Estimated by a model fitted to DFT

When a film of fcc copper(100) on spinel cobalt(II,III) oxide (100) is calculated with surrogate r2SCAN+rVV10 (remark: this method failed a lab check: work of separation), the work of separation is 2.53 J/m².
We ran surrogate r2SCAN+rVV10 on a film of chalcopyrite copper indium telluride (110) on trigonal Mg3Nb6O11(11-20) and found that its work of separation is 1.36 J/m².